Surrogate-model predictions

formula, system, functional, result
3C-SiC, Cr_Si with a neighbouring V_Si in the 0 charge state, ML-predicted r2SCAN, rate-limiting migration barrier 5.4 eV
GeO2, "mobile interstitial Cr, q = 0, α-quartz", surrogate HSE06, migration energy 0.97 eV